Machine-learning estimates for real and hypothetical materials (not first-principles results)

We ran ML-DFT (r2SCAN) on AuNiSbS3 in P2_12_12_1 and found that its modulus of elasticity in shear is 17.7 GPa.
We ran ML-DFT (r2SCAN) on Sr2Ta8O11 in I4/mmm and found that its modulus of elasticity in shear is 125 GPa.
We ran ML-r²SCAN+rVV10 on AgIr6Zn2Al in P4mm and found that its modulus of elasticity in shear is 110 GPa.
When SrBiVO5 in P-1 is calculated with ML-DFT (r2SCAN), the modulus of elasticity in shear is 26.6 GPa.